Formula & Theory & Rigid work of separation [J m⁻²] \\
\hline
monolayer ZrSe2 on Sb(01-12) & ML-r2SCAN+rVV10 & 0.4 \\
ML PdS$_2$/NbS$_2$ interface & ML-r2SCAN+rVV10 & 0.3 \\
ML BiOBr/Pd(100) interface & ML-r2SCAN+rVV10 & 0.8 \\
ML MoTe$_2$/Tl(10$\bar{1}$0) interface & ML-r2SCAN+rVV10 & 0.4 \\